Learned estimates of DFT results for known or invented materials (not first-principles results).

At the ML-r2SCAN+rVV10 level, cubic lanthanum nitride (100) on cubic Ca3SnO(110) (remark: this method failed a lab check) shows an ideal work of separation of 0.84 J m-2.

At the ML-r2SCAN+rVV10 level, cubic LaRu2(110) on cubic yttrium phosphide (100) (remark: this method failed a lab check) shows an ideal work of separation of 2.40 J m-2.